These calculated values have been blurred a little, so none is exact

compound & system & method & pairing energy for Fermi level at the conduction band minimum (> 0 is attractive) [eV] \\
\hline
monoclinic hafnium dioxide & Nb on the Hf site complexed with Y on the Hf site & approximate HSE06 & -0.12 \\